| formula | symmetry | functional | remark | result |
|---|---|---|---|---|
| orthorhombic Sc1 Si2 | Cmcm | ML-r2SCAN | - | unscreened Drude ħω_p 5.44 eV |
| non-crystalline 61.3Ta₂O₅·22.6ZrO₂·16.1HfO₂ | - | ML-r2SCAN+rVV10 | a learned potential made the glass | avg. CN of cations 5.85 |